Estimates only: a machine-learned model predicted what each named method would give, and no value below is a calculation or measurement. Some random noise has been added.

For the binding energy (energy released when two neutral defects form a neutral pair) for vanadium at an interstitial site with the Y-on-Al substitution as its nearest neighbour in AlN (P63mc), the estimated HSE06 value is 0.7 eV.
Estimated neutral-pair binding energy for the 1NN complex of an extra B atom between lattice sites with the H-on-As substitution in zinc-blende AlAs (estimated HSE06): 4.5 eV.
Modelling a pair of adjacent defects in Cu2O (Pn-3m) comprising the Mo_i defect and the Ni-on-Cu substitution with estimated HSE06, one finds that the binding energy (drop in energy from two distant neutral defects to one neutral pair) is 1.3 eV.
System: the nearest-neighbour configuration of an extra N atom between lattice sites and a single Al atom replacing In in zinc-blende InP; functional: estimated HSE06; binding energy (drop in energy from two distant neutral defects to one neutral pair): 0.9 eV.
According to estimated HSE06, the pair binding energy (energy of the isolated neutral defects minus that of the neutral pair) for the Te-on-N substitution and the Ti interstitial side by side in wurtzite AlN equals about -0.2 eV.
Using estimated HSE06, we find that the defect binding energy (pair and separate parts all uncharged, positive means bound) for tetragonal SrTiO3 with a single O vacancy sitting right next to Cr on the Ti sublattice is 2.8 eV.
Checked the estimated HSE06 complex binding energy (sum of the two neutral formation energies minus that of the neutral pair) for interstitial B and a single Ca atom replacing Ga in adjacent positions in the zinc-blende GaP lattice and got 3.0 eV.
Method: estimated HSE06; property: neutral binding energy (referenced to the two isolated neutral defects, positive if pairing is favoured); structure: one Ca atom in place of a host In atom in the first coordination shell of the In vacancy in zinc-blende InP; value: 0.8 eV.
